Estimates, from a fitted model

# ML-estimated highest zone-center phonon frequency [wavenumbers]
CrAgSe1.4O0.6: 460
Zr2ON2: 720
TiFeB0.7La0.3PbO6: 1100
platinum selenide PtSe: 270
Tl3As2Br9: 230
BaGeTe3: 250
K3LaI6: 150
trigonal cesium platinum nitride Cs2PtN2 (space group P-3m1): 1100
CoPSe3: 500
cesium aluminum cobalt chloride Cs2AlCoCl7: 420
praseodymium beryllium phosphide PrBe3P3: 600
scandium cobalt copper oxide ScCo4Cu3O12: 640
BiAsO3.2S0.8: 830
lutetium zinc oxide Lu2ZnO4: 660
AlH4IO4: 3300
orthorhombic GeSb2 (space group Cmcm): 220
Tb2Te2.85Se0.15I0.006: 170
LiBr0.68Cl0.32: 210
NbBrF8: 770
rubidium silver nitride RbAgN2: 1500
NaLi3GeN2: 710
Cu3SiBi2Mo2O14: 1100
dysprosium gold sulfide DyAuS3: 390
Mg2As1.1N0.9O7: 1400